Machine-learning estimates, not calculations

{"formula": "hexagonal GaN", "case": "iodine–vacancy complex (I(N)–Vac(N))", "xc": "ML-predicted HSE06", "binding energy (positive if they attract) (Fermi level at mid-gap) [eV]": -0.08}
{"formula": "zinc-blende GaAs", "sg": "F-43m", "case": "La on Ga's site next to interstitial H", "xc": "ML-predicted HSE06", "remark": "shallow levels aren't counted", "transition level above valence band (+1/-1) [eV]": 0.94}
{"formula": "rutile TiO₂", "sg": "P4₂/mnm", "case": "boron–magnesium complex (B(Ti)–Mg(Ti))", "xc": "ML-HSE06", "binding energy (positive if they attract) (between neutral defects) [eV]": 0.9}
{"formula": "zinc-blende SiGe", "case": "carbon–zinc complex (C(Si)–Zn(Si)), ordered mixed crystal", "xc": "surrogate HSE06", "binding energy (positive if they attract) (between neutral defects) [eV]": 0.21}